# Estimates from a network trained on simulations for real and hypothetical materials (not calculations)

Crystal & Functional & Remark & n-type SBH [eV] \\
\hline
La3In/Cd2SeTe(001) & ML-r2SCAN with HSE06 band edges & this method failed a lab check & -0.43 \\
PtIn2/Si(110), with B segregation & ML-r2SCAN with HSE06 band edges & this method failed a lab check & 0.82 \\
RuGa/Si(100), with Au segregation & ML-r2SCAN with HSE06 band edges & this method failed a lab check & 0.66 \\
PtSn2/Si(111) & ML-r2SCAN with HSE06 band edges & this method failed a lab check & 0.73 \\